A fitted model's guesses for possibly hypothetical materials

We ran ML-r2SCAN with HSE06 band edges on Cl_O in orthorhombic Y3AlO6 (Cmc21, #36) (remark: further charges may be stable) and found that its (+/0) thermodynamic transition level above the valence band edge is 5.17 eV. When Vac_F in apatite-type Ca5V3O12F is calculated with ML-r2SCAN with HSE06 band edges (remark: further charges may be stable), the (+/0) thermodynamic transition level above the valence band edge is 4.39 eV. When P_i in orthorhombic NaSrP (Pnma, #62) is calculated with ML-r2SCAN with HSE06 band edges (remark: further charges may be stable), the (+/0) thermodynamic transition level above the valence band edge is 0.69 eV. When Al_i in rhombohedral Fr2LiAlH6 (R-3m, #166) is calculated with ML-r2SCAN with HSE06 band edges (remark: further charges may be stable), the (+/0) thermodynamic transition level above the valence band edge is 2.92 eV. When In_Si in tetragonal Mg2SnSiP4 (I-4, #82) is calculated with ML-r2SCAN with HSE06 band edges (remark: further charges may be stable), the (+/0) thermodynamic transition level above the valence band edge is 0.18 eV. We ran ML-r2SCAN with HSE06 band edges on C_N in hexagonal Ge3N4 (P63/m, #176) (remark: further charges may be stable) and found that its (+/0) thermodynamic transition level above the valence band edge is 1.12 eV. When Ni_Zn in orthorhombic Zn2SiO4 (Pnma, #62) is calculated with ML-r2SCAN with HSE06 band edges (remark: further charges may be stable), the (+/0) thermodynamic transition level above the valence band edge is 1.11 eV. When Ba_K in tetragonal K2MgH4 (I4/mmm, #139) is calculated with ML-r2SCAN with HSE06 band edges (remark: further charges may be stable), the (+/0) thermodynamic transition level above the valence band edge is 4.25 eV. We ran ML-DD-RSH-CAM on C_O in orthorhombic AcSbO2Se (Cmcm, #63) (remark: further charges may be stable) and found that its (+/0) thermodynamic transition level above the valence band edge is 1.16 eV. We ran ML-r2SCAN with HSE06 band edges on O vacancy in BaSr4Au2O8 (I4/mmm) (remark: further charges may be stable) and found that its (+/0) thermodynamic transition level above the valence band edge is 1.32 eV. When Se on Al's site in Al2SiSe (I-42d) is calculated with ML-r2SCAN with HSE06 band edges (remark: further charges may be stable), the (+/0) thermodynamic transition level above the valence band edge is 0.33 eV. When V_F in β-BiF3 is calculated with ML-DD-RSH-CAM (remark: further charges may be stable), the (+/0) thermodynamic transition level above the valence band edge is 5.72 eV.